Estimates, from a fitted model

Columns: ML-estimated indentation hardness [HV]; ML-estimated thermal conductivity [W m⁻¹ K⁻¹]; ML-estimated bulk modulus [GPa]; ML-estimated average volume per atom [Å³/atom]
RuSn3Zr5, 608, 5.3, 120, 21.0
Ru2NaP2, 674, 19.8, 88, 15.81
TaGa12, 302, 21.2, 71, 17.66
ZnInGaSe2O2, 391, 2.94, 56, 19.66
Cu2Zn0.5Co0.5SnS4 (I-4, tetragonal), 315, 2.41, 71, 19.78
Tb0.41Y0.59RhIn5, 225, 43.0, 78, 22.6
Nb2SiCr3, 1430, 8.6, 204, 13.89
Hf5Ge4, 700, 7.9, 143, 18.43